Neural-network predictions for real and hypothetical materials.

| Formula | Symmetry | Case | Method | Remark | Result |
|---|---|---|---|---|---|
| ordered LaSn$_{1.5}$Si$_{0.5}$B$_2$O$_7$ | No. 1 | - | ML-r²SCAN | - | formation energy -2.62 eV per atom |
| Ba2Zr3O8 | C2/m | - | ML-r2SCANh | - | electronic permittivity 3.56 |
| monoclinic PMoO₅F | #4 | - | ML-r2SCAN+U | - | shear modulus 27.2 GPa |
| amorphous Si62Mg20Al18 oxide | - | - | an ML model of a learned potential | - | density 2.42 g/cm³ |
| CaP$_4$O$_{11}$ | No. 64 | - | ML-r²SCAN | - | electronic permittivity 2.37 |
| La$_2$PrScN$_4$ | No. 212 | - | ML-r²SCAN | - | static dielectric constant 94 |
| Ac$_6$MgZrZn$_4$TeO$_{19}$ | No. 2 | - | ML-r2SCAN+U | - | shear modulus 64 GPa |
| Ca$_2$Sc$_2$O$_5$ | No. 62 | native O interstitial (O$_\text{i}$), growth conditions most conducive to defect formation | ML-r2SCAN with HSE06 band edges | further charges may be stable | formation energy with Fermi level in mid gap 0.27 eV |